README: all listed values are machine-learned estimates of what the stated method would give and should not be cited as calculations or measurements. Some random noise has been added.

Density functional theory with ML-predicted HSE06 hybrid DFT puts the pairing energy for neutral pair from neutral constituents (positive if bound) for the Co$_{i}$–Hf$_{C}$ center in carbon (Fd$\bar{3}$m, #227) at 2.80 eV.
According to ML-predicted r2SCAN meta-GGA, the relaxed separation work for the Ba(110)/N-terminated antiperovskite-structured Ti3AlN(001) stack with 2.12 ML of boron between the layers (remark: not checked against measurements) equals about 2.51 J m⁻².
If ML-predicted r2SCAN meta-GGA is used for an interface holding 5.9e14 atoms/cm² of hydrogen between Au(001) and ζ-Fe2N-structured W2C(101) (remark: not checked against measurements), the resulting relaxed work of separation (cost per unit area of detaching the film, with the impurity on the more favourable face) is 1.6 J m⁻².
With the ML-predicted r2SCAN meta-GGA functional, the interface segregation energy (lowest-energy interface site minus semiconductor bulk site) for the Zn_Ge substitutional defect placed at the ScAs-on-Ge(111) interface (remark: an idealized interface) works out to -0.77 eV.
Estimated relaxed separation work for a layer of Rh(111) on a substrate of wurtzite-structured ZnO(10-10) with 1/3 ML of carbon sandwiched between them (remark: this method failed a lab check: a work of adhesion's change between two substrates) (ML-predicted r2SCAN+rVV10): about 1.7 J m⁻².
If you need the complex binding energy (neutral defects, energy released on pairing) for a vacancy of P next to Y on Ga's site in zinc-blende GaP (F-43m), ML-predicted HSE06 hybrid DFT gives 1.6 eV.
The short answer is that the ML-predicted r2SCAN meta-GGA minimum segregation energy (interface minus semiconductor interior, at the most favourable site) for a substitutional tin atom sitting between the LaGe film and the Si(001) surface (remark: an idealized interface) is -0.95 eV.
Here the incremental interstitial binding energy for an interstitial aluminum atom added to a vacant site bordered by two C in substitutional positions in Ge (remark: all defects neutral) is given by ML-predicted HSE06 hybrid DFT as 6.4 eV.
ML-predicted HSE06 hybrid DFT pair binding energy (neutral pair from neutral constituents, positive if bound) for a B interstitial defect adjacent to a substitutional Te impurity at the O site (B$_{\mathrm{i}}$–Te$_{\mathrm{O}}$) in theta-Al$_{2}$O$_{3}$: about -0.5 eV.
ML-predicted r2SCAN+rVV10 puts the interfacial work of separation for Cu(001)/rock salt-structured VN(110) with 2.8e14 magnesium atoms per square centimetre between film and substrate (remark: this method has passed no lab check, and failed one on pairs that react) at 2.72 J m⁻².
Q: What is the ML-predicted HSE06 hybrid DFT complex binding energy for neutral pair from neutral constituents (isolated defects minus complex) for Re<sub>In</sub>-V<sub>In</sub> in bixbyite In<sub>2</sub>O<sub>3</sub>? A: 3.2 eV.
Checked the ML-predicted HSE06 hybrid DFT binding energy of the complex (positive means attraction) for neutral pair from neutral constituents for a defect pair of a hafnium-for-germanium substitution and a zinc-for-silicon substitution in zinc-blende Si0.5Ge0.5 (F-43m, No. 216, chemically ordered alloy) and got 0.9 eV.
The binding energy (positive if they attract) (between neutral defects) for N_O-H_i in magnesium oxide (Fm-3m), according to ML-predicted HSE06 hybrid DFT, is 5.7 eV.
The work of separation that ML-predicted r2SCAN+rVV10 assigns to Si-terminated 312 MAX-structured Ti3SiC2(0001) covered first with chromium at 12.3 atoms per nm² and then with W(110) (remark: this method has passed no lab check, and failed one on pairs that react) is 5.1 J m⁻².
The predicted relaxed adhesion energy (work per area to split the interface, minimized over which surface keeps the impurity) for the Pt(001)/HfO2(-111) (baddeleyite type) stack with oxygen at a dose of 7.6e14 cm^-2 between the layers (remark: not checked against measurements), using ML-predicted r2SCAN meta-GGA, is about 0.7 J m⁻².
Q: What is the ML-predicted r2SCAN meta-GGA segregation energy for interstitial boron sitting between the HfZn2 film and the Si(001) surface (remark: an idealized interface)? A: -3.5 eV.
Going by ML-predicted HSE06 hybrid DFT, the E_b (> 0 is attractive) for neutral pair from neutral constituents for the complex formed by substitutional Mg on the Ge site and substitutional vanadium on the Ge site in zinc-blende Si₀.₅Ge₀.₅ (an ordered alloy) should be about 1.7 eV.
